Estimated by a model fitted to DFT

ML-HSE06 gives the nearest-neighbour pair of Nb at a site normally held by Si and a single N interstitial in quartz (SiO2) in P3221 (remark: shallow levels aren't counted) a (-1/-2) level measured from the valence band maximum of 7.18 eV.
estimated HSE06 gives Ge on Sn's site next to Na on Sn's site in rutile SnO2 in P42/mnm (remark: shallow levels aren't counted) a ε(-1/-2) above the valence band maximum of 1.37 eV.
ML-HSE06 predicts that Ta on the Hf site beside substitutional Mn on the Hf sublattice in Hf0.5Zr0.5O2 in hafnia's polar orthorhombic form, with Hf and Zr in alternate (001) planes (remark: shallow levels aren't counted) has a (-3/-4) level measured from the valence band maximum of 5.45 eV.
ML-estimated HSE06 predicts that oxygen at a carbon site next to platinum replacing a carbon atom in 4H-SiC (remark: shallow levels aren't counted) has a transition level for +3/+2 relative to the VBM of 0.44 eV.
ML-predicted HSE06 gives a complex of La at a site normally held by Si and the Ta-on-Hf substitution at nearest-neighbour separation in HfSiO4 in I41/amd (remark: shallow levels aren't counted) a thermodynamic +2/+1 level above the valence band of 0.72 eV.
surrogate HSE06 predicts that C on Hf's site next to interstitial Co in monoclinic HfO2 in P21/c (remark: shallow levels aren't counted) has a thermodynamic charge transition level (-3/-4) from the valence band of 5.16 eV.
estimated HSE06 gives Cd on Al's site next to O on N's site in wurtzite AlN in P63mc (remark: shallow levels aren't counted) a position of the +1/0 level above the VBM of 0.28 eV.
ML-estimated HSE06 predicts that a complex of a Li_Ga substitution and an extra, interstitial Ni atom in wurtzite GaN (remark: shallow levels aren't counted) has a ε(0/-1) referenced to the valence band edge of 1.86 eV.
ML-predicted HSE06 predicts that F at an interstitial site immediately neighbouring S on the N sublattice in hexagonal BN (remark: shallow levels aren't counted) has a transition level above valence band (+2/0) of 0.13 eV.
ML-estimated HSE06 gives the C_O-Ge_Zn pair in wurtzite ZnO in P63mc (remark: shallow levels aren't counted) a +2/+1 ionization level above the VBM of 0.71 eV.
ML-predicted HSE06 gives H on Si's site next to Hf on Si's site in silicon (remark: shallow levels aren't counted) a 0/-1 thermodynamic level (from VBM) of 0.07 eV.
ML-HSE06 gives a Zr atom occupying a W site beside Ga in place of one S atom in 2H-WS2 in P63/mmc (remark: shallow levels aren't counted) a -1/-2 charge-state transition energy above the VBM of 1.4 eV.
ML-predicted HSE06 predicts that C on O's site next to Se on O's site in orthorhombic Si2N2O (remark: shallow levels aren't counted) has a (0/-1) level measured from the valence band maximum of 3.18 eV.
surrogate HSE06 predicts that the 1NN complex of one Ge atom in place of a host Ga atom with the H_i defect in zinc-blende GaP in F-43m (remark: shallow levels aren't counted) has an energy of the +2/0 transition above the valence band top of 0.68 eV.
ML-estimated HSE06 gives the Al_La-Ca_Al pair in rhombohedral LaAlO3 (remark: shallow levels aren't counted) a transition level above valence band (-1/-2) of 5.2 eV.
ML-HSE06 predicts that a complex of a Ba_Y substitution and interstitial lithium in C-type Y2O3 (remark: shallow levels aren't counted) has a location of ε(-1/-2) above the valence band edge of 5.63 eV.